According to ML-r2SCAN+rVV10, a TaC (100) [Fm-3m]/CdGeAs2 (100) [I-42d] junction (remark: this method failed a lab check) has a work of interfacial separation of 1.05 J/m². At the ML-r2SCAN+rVV10 with HSE06 band edges level, ZrS2 monolayer contacted by Td-WTe2 (remark: this method failed a lab check) shows an Ec − EF at the interface of 0.26 eV. According to ML-r2SCAN meta-GGA, orthorhombic MnAg2 (space group Immm, orthorhombic) has a mean linear CTE at room temperature of 18.5 ppm/°C. At the ML-r2SCAN+rVV10 level, Ta (110)/VC (001) (remark: this method failed a lab check) shows a work of separation (WoS) of 4.21 J/m². According to ML-r2SCAN with HSE06's shift, amorphous Ta0.93Hf0.07O1.61N0.57 (remark: a learned potential made the glass; this method failed a lab check) has an estimated Tauc optical gap of 3.56 eV. According to ML-r2SCAN+rVV10, amorphous HfO2-TiO2-Al2O3 (molar ratio 52.8:34.8:12.4) (remark: a learned potential made the glass) has an elastic modulus of 143 GPa. At the ML-HSE06 hybrid DFT level, rhombohedral Sc6MoO12 (space group R-3, rhombohedral) shows an estimated band gap of 3.82 eV. At the ML-r2SCAN+rVV10 level, an Au (100) [Fm-3m]/GaN (11-20) [P63mc] junction (remark: this method failed a lab check) shows a work of interfacial separation of 1.50 J/m². According to ML-r2SCAN on a learned potential's paths, O migration by the vacancy mechanism in Ba2Ta5O9 (space group Fd-3m) (path: the easiest) has a barrier height for migration of 1.84 eV. According to ML-r2SCAN+rVV10 with HSE06 band edges, MoS2 monolayer contacted by Cu (111) (remark: this method failed a lab check) has an Ec − EF at the interface of 0.50 eV. According to ML-r2SCAN+rVV10 with HSE06 band edges, P4/nmm BiOCl(001) on R-3 Ba2BiSbO6(11-20) has a VBO (BiOCl relative to Ba2BiSbO6) of -2.34 eV. At the ML-r2SCAN meta-GGA level, monoclinic Ca5Hf2Al2O12 (space group Pc, monoclinic) shows an estimated band gap of 4.96 eV. At the ML-RPBE level, a tetragonal RbPt4Y4(100) slab (space group I4/m, tetragonal) shows a DFT-RPBE adsorption energy E_ads of N of -0.45 eV. At the ML-r2SCAN+U and HSE06 level, tetragonal Y2W2O7 (space group I41/a, tetragonal) shows an ε_inf of 5.62. According to ML-r2SCAN+rVV10, Ag2HgSeBr2 (space group Cmc21) has a mh of 2.13 m₀. At the ML-r2SCAN meta-GGA level, amorphous Pb29Se52Te19 (remark: a learned potential made the glass) shows a static relative permittivity εr of 28.9.